Machine-learning estimates, not calculations

Crystal; Space group; System; Functional; Remark; Result
alpha-SnO; -; pair made of Ge replacing Sn and B replacing Sn; ML-estimated HSE06; -; E_bind (Fermi energy at the valence band edge, energy cost of separating the pair) 0.11 eV
4H-SiC; P63mc; Cl on C's site next to Sc on C's site; ML-estimated HSE06; -; E_bind (Fermi energy at the conduction band edge, energy cost of separating the pair) 0.33 eV
β-Ga2O3; #12; pair made of N replacing O and Al replacing Ga; estimated HSE06; -; E_bind (Al_Ga^0 + N_O^4+ + h⁺ -> (Al_Ga–N_O)^5+, energy cost of separating the pair) -0.53 eV
cubic In2O3; -; pair made of Lu replacing In and Br replacing O; estimated HSE06; -; E_bind (Br_O^+ + Lu_In^0 -> (Br_O–Lu_In)^+, energy cost of separating the pair) -0.06 eV
TiN; -; vacancy-mediated Ga diffusion on the N sublattice; ML-r2SCAN; -; migration barrier 3.57 eV
α-Al2O3; R-3c; Li on Al's site next to interstitial Mn; surrogate HSE06; shallow levels aren't counted; trap level E_t − E_v (+/0) 2.64 eV
Co; P63/mmc; Se migration by the vacancy mechanism, hcp, on Co's site, paired with a vacancy of Co; surrogate r2SCAN; -; migration barrier 0.89 eV
ordered Hf0.5Zr0.5O2; #7; pair made of Zn replacing Hf and Sc replacing Hf, ordered alloy structure; ML-HSE06; shallow levels aren't counted; trap level E_t − E_v (-/3-) 1.49 eV
fluorite-type CaF2; #225; Ga interstitial migration, charge state +3; ML-r2SCAN; -; migration barrier 1.96 eV
zinc-blende Si0.5Ge0.5; -; pair made of an interstitial C atom and B replacing Ge, ordered alloy structure; ML-HSE06; shallow levels aren't counted; trap depth E_c − E_t (0/-) 0.46 eV
monoclinic ZrO2; #14; B interstitial migration, charge state -1; ML-r2SCAN; -; migration barrier 1.78 eV
diamond-cubic Ge; Fd-3m; interstitial Cu next to interstitial Fe; surrogate HSE06; -; E_bind (Fermi energy at mid-gap, energy cost of separating the pair) 0.14 eV
HfO2; Pca21; In migration by the interstitial mechanism, polar orthorhombic, charge +3; ML-r2SCAN; -; migration barrier 2.15 eV
wurtzite BeO; #186; P interstitial migration, charge state +5; ML-HSE06; -; migration barrier 3.65 eV
ZnGaInO4; #10; pair made of N replacing O and Ca replacing In, ordered alloy structure; estimated HSE06; shallow levels aren't counted; trap level E_t − E_v (3+/-) 1.52 eV
alpha-quartz SiO2; #154; pair made of an interstitial H atom and Na replacing Si; surrogate HSE06; -; E_bind (Fermi energy at the conduction band edge, energy cost of separating the pair) -1.11 eV